| crystal | theory | remark | barrier height ΦBn [eV] |
|---|---|---|---|
| Ta5B6 on AlN(10-10) | ML-r2SCAN with HSE06 band edges | this method failed a lab check | 2.6 |
| PtSn2 on AlN(0001) | ML-r2SCAN with HSE06 band edges | this method failed a lab check | 2.6 |
| RhPb2 on CdSe(000-1) | ML-r2SCAN with HSE06 band edges | this method failed a lab check | 0.2 |
| RhAs on 4H-SiC(000-1) | ML-r2SCAN with HSE06 band edges | this method failed a lab check | 1.2 |
| Zr2Si on β-Ga2O3(100) | ML-r2SCAN with HSE06 band edges | this method failed a lab check | 0.1 |
| RuAl on GaN(10-10) | ML-r2SCAN with HSE06 band edges | this method failed a lab check | 1.2 |
| PtSb on Ga2AsSb(001) | ML-r2SCAN with HSE06 band edges | this method failed a lab check | 0.2 |
| WGe2 on Si(001), with segregated B | ML-r2SCAN with HSE06 band edges | this method failed a lab check | 0.6 |
| Ca on 6H-SiC(000-1) | ML-r2SCAN with HSE06 band edges | this method failed a lab check | 2.4 |
| YH2 on InGaP2(001) | ML-r2SCAN with HSE06 band edges | this method failed a lab check | 0.5 |
| MgGa2 on Si(001) | ML-r2SCAN with HSE06 band edges | this method failed a lab check | 0.4 |
| Rh2P on diamond(001) | ML-r2SCAN with HSE06 band edges | this method failed a lab check | 4.5 |
| ZrGe on ZnO(000-1) | ML-r2SCAN with HSE06 band edges | this method failed a lab check | 0.2 |
| HfSi on H-terminated diamond(001) | ML-r2SCAN with HSE06 band edges | this method failed a lab check | 4.8 |
| Nb3Te on ZnS(001) | ML-r2SCAN with HSE06 band edges | this method failed a lab check | 1.2 |
| Hf2Ga3 on GaP(001) | ML-r2SCAN with HSE06 band edges | this method failed a lab check | 1.1 |
| Pd3Sn on InAlAs2(001) | ML-r2SCAN with HSE06 band edges | this method failed a lab check | 0.6 |
| MgCu2 on Ga2AsP(001) | ML-r2SCAN with HSE06 band edges | this method failed a lab check | 0.9 |
| CrB on ZnO(0001) | ML-r2SCAN with HSE06 band edges | this method failed a lab check | -0.4 |
| NiSi2 on 4H-SiC(000-1) | ML-r2SCAN with HSE06 band edges | this method failed a lab check | 1.3 |
| VN on 3C-SiC(110) | ML-r2SCAN with HSE06 band edges | this method failed a lab check | 0.7 |
| VH2 on Si(111) | ML-r2SCAN with HSE06 band edges | this method failed a lab check | 0.4 |
| PtSn2 on InAs(001) | ML-r2SCAN with HSE06 band edges | this method failed a lab check | -0.3 |
| V3Ir on Si(111), with segregated Ca | ML-r2SCAN with HSE06 band edges | this method failed a lab check | 0.4 |